Estimates for ideal, clean interfaces

| formula | theory | remark | ideal work of separation [J/m^2] |
|---|---|---|---|
| orthorhombic CsPbBr3(010) covered by Y2C3(100) | ML-r2SCAN+rVV10 | this method failed a lab check: work of separation | 1.3 |
| KNdTe2(0001) covered by FeRh(100) | ML-r2SCAN+rVV10 | this method failed a lab check: work of separation | 0.6 |
| PbS(111) covered by Ti5Si3(0001) | ML-r2SCAN+rVV10 | this method failed a lab check: work of separation | 2.4 |
| MgAl2O4(110) covered by MoC(10-10) | ML-r2SCAN+rVV10 | this method failed a lab check: work of separation | 1.5 |
| SiSe2(110) covered by As(0001) | ML-r2SCAN+rVV10 | this method failed a lab check: work of separation | 0.2 |
| cubic C(110) covered by Cu2SiS3(010) | ML-r2SCAN+rVV10 | - | 1.6 |
| SiGe(110) covered by Si3Ge(110) [diamond structure (100)] | ML-r2SCAN+rVV10 | - | 2.2 |
| Pt2Ge(10-10) covered by Ta3B2(111) | ML-r2SCAN+rVV10 | - | 4.5 |
| ScPO4(110) covered by hexagonal Co(10-10) | ML-r2SCAN+rVV10 | this method failed a lab check: work of separation | 0.7 |
| NdSF(001) covered by NdSb(100) | ML-r2SCAN+rVV10 | this method failed a lab check: work of separation | 0.6 |
| Cmcm CsCuO(100) on Pnma NdBO3(101) | ML-r2SCAN+rVV10 | - | 0.9 |
| Zn2SnO4(101) [spinel (111)] covered by Fe(100) | ML-r2SCAN+rVV10 | this method failed a lab check: work of separation | 1.6 |
| R3m InSe(0001) on R-3m RbHoO2(0001) | ML-r2SCAN+rVV10 | - | 0.3 |
| NbB2(0001) covered by NiSi(001) | ML-r2SCAN+rVV10 | - | 4.4 |
| I4/mcm Ta2Ni(211) on Im-3m Cs(100) | ML-r2SCAN+rVV10 | - | 1 |
| LaPt2(110) covered by Hf3AlN(001) | ML-r2SCAN+rVV10 | - | 3.4 |
| SrMg2N2(0001) covered by BaTiF6(11-20) | ML-r2SCAN+rVV10 | - | 0.7 |
| Fm-3m PmPo(100) on Pnma NiGe(001) | ML-r2SCAN+rVV10 | - | 1.5 |
| NaBr(110) covered by body-centered cubic W(110) | ML-r2SCAN+rVV10 | this method failed a lab check: work of separation | 0.6 |
| P63/mmc Mg(10-11) on I41/amd Mo2N(100) | ML-r2SCAN+rVV10 | - | 2.6 |
| Ba3As2O8(0001) covered by Li(110) | ML-r2SCAN+rVV10 | this method failed a lab check: work of separation | 0.7 |
| P-62m Pd2Ge(11-21) on I4/mcm Ta5Ge3(110) | ML-r2SCAN+rVV10 | - | 3.7 |
| Rh2P(111) covered by Nb5Se4(110) | ML-r2SCAN+rVV10 | - | 1.7 |
| P6/mmm ZrB2(10-11) on P-3m1 CaI2(0001) | ML-r2SCAN+rVV10 | this method failed a lab check: work of separation | 0.4 |